{"formula": "FrLi3Ge4Si3S12", "sg": "P-43n", "xc": "ML-r2SCAN+rVV10", "shear modulus G [GPa]": 16.0}
{"formula": "PdTe₂Au", "sg": "Ima2", "xc": "ML-r²SCAN", "shear modulus G [GPa]": 18.8}